# Output of a DFT surrogate for possibly hypothetical materials

ML-r2SCAN+rVV10 run on cubic RbBr(100)/SnSe(100) (Pnma) (remark: this method failed a lab check) finished: W_sep = 0.3 J/m²
ML-r2SCAN+rVV10 run on tetragonal SnO₂(110)/bcc W(110) (remark: this method failed a lab check) finished: W_sep = 2.8 J/m²
ML-r2SCAN+rVV10 run on fcc Al(110)/rhombohedral BaSnF₆(112̄0) (remark: this method failed a lab check) finished: W_sep = 0.7 J/m²
ML-r2SCAN+rVV10 run on cubic VH₂(111)/orthorhombic LaScO₃(100) (remark: this method failed a lab check) finished: W_sep = 1.2 J/m²